{"formula": "TiZrO4", "sg": "No. 88", "case": "(101) face", "xc": "ML-r²SCAN", "ionization potential (IP) [eV]": 6.74}
{"formula": "CaSbSe2F", "sg": "P4/nmm", "xc": "ML-optB86b-vdW", "estimated band-gap energy [eV]": 0.03}